These calculated values have been blurred a little, so none is exact.

If approximate r2SCAN+rVV10 is used for Cu (001) bonded to Si-terminated Ti3SiC2 (0001) (312 MAX structure), the resulting W_sep is 3.76 J m⁻².
Note on migration of the Ga_Nb–V_Nb pair in bcc Nb: formation energy of a vacancy with approximate r2SCAN meta-GGA is about 2.63 eV.
Entry for Sn in place of Ge or Si at the interface of Si0.75Ge0.25 on Si(110) (1.19×10¹⁴ per cm²) (remark: the alloy is an ordered stand-in): approximate r2SCAN meta-GGA relative energy E_rel at the silicon site in the 1st atomic plane of Si0.75Ge0.25 (main interface site taken as zero) = 0.04 eV.
The entry for an InAlAs (In fraction 0.8125)/InGaAs (In fraction 0.875) heterostructure on a (001) InAs substrate records the approximate HSE06 with spin–orbit coupling VBO (In0.8125Al0.1875As − In0.875Ga0.125As) as 0.02 eV.
The short answer is that the approximate r2SCAN (VASP, relaxed, force limit: 0.01) electron Schottky barrier shift Δφ_Bn for the Ga-doped a-Ti0.50(Si,Ge)0.50/Si0.5Ge0.5 contact (sample 1, dopant on Ge site 3 in plane 4, with 2 Ge and 2 Si neighbors) is 0.87 eV.
